Estimates, from a fitted model

ML-estimated thermal conductivity [W/(m K)]:
NiCu5S8 | 3.78
In10Pb6O21 | 2.69
LiAlGe3O8 | 3.39
Na2Zn(GeTe3)2 | 0.69
Li2ZrWO6 (space group R3, no. 146) | 3.43
Er2Ho2Lu2Si6O21 | 3.91
Zr0.72Ti0.28CoSb | 11.9
Ca4GdLa3O10 | 1.41